ML-r2SCAN+rVV10 gives SrCaMgAsP (Cmc21) (at 300 K) an isotopically pure lattice thermal conductivity of 3.23 W/(m K). ML-r2SCAN gives the (112) face of Ca2SnS3 (Immm) a surface energy of 0.42 J/m2. ML-HSE06+SOC predicts that Si0.59375Ge0.28125Sn0.125/Si0.5625Ge0.4375 on Si0.71875Ge0.28125(001) (remark: this method failed a lab check) has an electron barrier from the first layer into the second of 0.07 eV. ML-r2SCAN gives Zn3AlAsSe3 (C2221) (remark: without LO-TO splitting) a top optical phonon of 372 cm-1. ML-r2SCAN gives PbC4NH5S2 (P-1) an energy of formation of -0.13 eV/atom. ML-r2SCAN+rVV10 predicts that amorphous Ge26As7Se62Te5 (remark: a learned potential made the glass) has a Young's modulus of 15.0 GPa. ML-r2SCAN+rVV10 predicts that C18H18O4 (P21/c) has a hole mass of 7.1 m_e. ML-r2SCAN+rVV10 with HSE06 band edges predicts that AlSb(100) covered by Zr(0001) (remark: this method failed a lab check) has an electron barrier of 1.03 eV. ML-r2SCAN with HSE06 band edges gives P_S in BiAl2S4 (P4/nnc) (remark: further charges may be stable) a transition level above valence band (0/-1) of 1.06 eV. ML-HSE06 gives Ba6PS4 (Cmcm) a predicted band gap of 0.00 eV. ML-r2SCAN+rVV10 with HSE06 band edges predicts that Pd(001) on ThO2(111) has an electron barrier of 3.06 eV. ML-PBEsol gives the (112) face of Re4ZrN5 (I4/m) a work function of 4.61 eV. ML-HSE06 gives the (114) face of Ca2MnN2 (I4/mmm) (from the bulk band edges) an ionization energy of 3.29 eV. ML-r2SCAN gives Am6HfTi6O14 (R-3) an energy of formation of -2.92 eV/atom. ML-RPBE predicts that the (100) face of Si3P4 (P-43m) has an adsorption energy of H by RPBE of -0.09 eV. ML-r2SCAN predicts that amorphous B0.58Y0.42O1.167N0.222 (remark: a learned potential made the glass) has a static dielectric constant of 11.2. ML-r2SCAN+U predicts that AgCr6Cl13 (P-1) has a predicted band gap of 0.98 eV. ML-r2SCAN predicts that the (20-1) surface of Nb3ZnC2Mg (C2/m) has a work function of 3.91 eV. ML-r2SCAN gives the (101) face of calcium fluoride (Pnnm) a surface energy of 0.54 J/m2. ML-HSE06 predicts that (H3O)2ZrF6 (P41212) has a predicted band gap of 8.76 eV. ML-r2SCAN+U gives CoFe3In3PbO12 (Cmc21) a bulk modulus of 168 GPa. ML-r2SCAN+rVV10 predicts that amorphous 67.9SiO2-19B2O3-13.1ZrO2 (mol%) (remark: a learned potential made the glass) has a formation energy of -2.91 eV/atom. ML-HSE06 predicts that the (100) surface of Ba3Al2O6 (I4/mmm) (from the bulk band edges) has an ionization energy of 4.27 eV. an ML model of a dielectric-dependent hybrid+SOC gives β-Al1.5In0.25Ga0.25O3/β-Al0.75In0.5Ga0.75O3 on β-Al1.5Ga0.5O3(001) (remark: this method failed a lab check) an electron barrier from the first layer into the second of -0.95 eV.